Surrogate-model predictions

ML-predicted r2SCAN+rVV10 predicts that rutile-type IrO2(110) on a cubic Rb2TeCl6(100) substrate (remark: this method failed a lab check: work of separation) has a W_sep of 0.59 J/m².
ML-predicted r2SCAN+rVV10 gives hexagonal BaAg5(0001) on an α-Ti2Se(010) substrate a W_sep of 1.94 J/m².
ML-predicted r2SCAN+rVV10 predicts that cubic CoGa(110) on a cubic TbHg(110) substrate has a W_sep of 2.52 J/m².
ML-predicted r2SCAN+rVV10 gives CaCu5-type YCo5(0001) on a palmierite-type Sr3V2O8(0001) substrate (remark: this method failed a lab check: work of separation) a W_sep of 0.9 J/m².
ML-predicted r2SCAN+rVV10 predicts that cubic ZrIr3(111) on a Co2Si-type Ni2Ge(001) substrate has a W_sep of 4.33 J/m².
ML-predicted r2SCAN+rVV10 gives Pu2C3-type Y2C3(100) on a monoclinic CuAl(001) substrate a W_sep of 2.66 J/m².
ML-predicted r2SCAN+rVV10 gives cubic Si(111) on a γ-Ca2GeO4(100) substrate a W_sep of 1.07 J/m².
ML-predicted r2SCAN+rVV10 predicts that pyrochlore Bi2Ru2O7(100) on a rhombohedral BaGeF6(10-10) substrate (remark: this method failed a lab check: work of separation) has a W_sep of 0.45 J/m².
ML-predicted r2SCAN+rVV10 gives tetragonal Co2B(101) on a 3C-Ag(111) substrate a W_sep of 2.68 J/m².
ML-predicted r2SCAN+rVV10 predicts that cubic YN(100) on a layered perovskite Ca3Ti2O7(100) substrate has a W_sep of 0.86 J/m².
ML-predicted r2SCAN+rVV10 gives CsCl-type TiTc(100) on a bct In(110) substrate a W_sep of 3.31 J/m².
ML-predicted r2SCAN+rVV10 gives tetragonal MnPd(110) on a tetragonal Pr2O2Te(101) substrate (remark: this method failed a lab check: work of separation) a W_sep of 1.12 J/m².
ML-predicted r2SCAN+rVV10 predicts that I-43d Y2C3(100) on Im-3m Ta(110) has a W_sep of 3.22 J/m².
ML-predicted r2SCAN+rVV10 gives Pm-3m ScAl3(111) on Pm-3m ScRh3(111) a W_sep of 4.48 J/m².
ML-predicted r2SCAN+rVV10 predicts that delafossite PtCoO2(0001) on a hexagonal Zr(10-11) substrate has a W_sep of 7 J/m².
ML-predicted r2SCAN+rVV10 predicts that CuAu-I-type MnPt(001) on a cubic InP(100) substrate (remark: this method failed a lab check: work of separation) has a W_sep of 2.43 J/m².
ML-predicted r2SCAN+rVV10 predicts that cubic ScAs(100) on an orthorhombic CoB(110) substrate has a W_sep of 2.58 J/m².
ML-predicted r2SCAN+rVV10 gives Pnma SrIn2O4(001) on P-6m2 GaSe(0001) a W_sep of 0.43 J/m².
ML-predicted r2SCAN+rVV10 gives hexagonal Tm(0001) on a hexagonal ScB2(10-11) substrate a W_sep of 3 J/m².
ML-predicted r2SCAN+rVV10 predicts that a film of Ca(111) on X2 oxyorthosilicate-type Y2SiO5(001) (remark: this method failed a lab check: a work of adhesion's change between two substrates) has a W_sep of 1.12 J/m².
ML-predicted r2SCAN+rVV10 gives hexagonal HfB2(10-11) on a cubic InSb(100) substrate (remark: this method failed a lab check: work of separation) a W_sep of 1.99 J/m².
ML-predicted r2SCAN+rVV10 gives W5Si3-type V5Si3(100) on an orthorhombic AuSn4(010) substrate a W_sep of 2.7 J/m².
ML-predicted r2SCAN+rVV10 predicts that a film of Pb(111) on In2O3(11−20) (corundum type) (remark: this method failed a lab check: a work of adhesion's change between two substrates) has a W_sep of 0.78 J/m².
ML-predicted r2SCAN+rVV10 predicts that tetragonal MoO2(100) on a monoclinic Pd7Se2(001) substrate has a W_sep of 0.85 J/m².
ML-predicted r2SCAN+rVV10 predicts that cubic ScPt3(110) on a tetragonal GeO2(101) substrate (remark: this method failed a lab check: work of separation) has a W_sep of 2.35 J/m².
ML-predicted r2SCAN+rVV10 predicts that body-centered cubic Li(110) on a chalcopyrite CuBS2(110) substrate (remark: this method failed a lab check: work of separation) has a W_sep of 1.36 J/m².
ML-predicted r2SCAN+rVV10 gives cubic Rb2S(110) on a rhombohedral LaAlO3(01-12) substrate a W_sep of 1.03 J/m².
ML-predicted r2SCAN+rVV10 gives orthorhombic MoP2(021) on an orthorhombic Ta5B6(010) substrate a W_sep of 3.93 J/m².
ML-predicted r2SCAN+rVV10 predicts that a film of Ni(111) on orthorhombic perovskite-type LaInO3(001) (remark: this method failed a lab check: a work of adhesion's change between two substrates) has a W_sep of 1.89 J/m².
ML-predicted r2SCAN+rVV10 predicts that tetragonal ZrH2(101) on a cubic ThO2(111) substrate (remark: this method failed a lab check: work of separation) has a W_sep of 0.87 J/m².
ML-predicted r2SCAN+rVV10 predicts that cubic LaSn3(100) on an orthorhombic PdGe(101) substrate has a W_sep of 2.03 J/m².
ML-predicted r2SCAN+rVV10 predicts that rhombohedral Y2C(10-14) on a tetragonal Hf2Si(101) substrate has a W_sep of 2.26 J/m².